Surrogate-model predictions for known or invented materials (not simulated directly)

hexagonal C(0001)/As2Se3(010) contact by ML-r2SCAN+rVV10 with HSE06 band edges (remark: this method failed a lab check) → electron barrier height 0.87 eV
TiRu(100)/Cu2ZnGeSe4(101) contact by ML-r2SCAN+rVV10 with HSE06 band edges (remark: this method failed a lab check) → electron barrier height 0.15 eV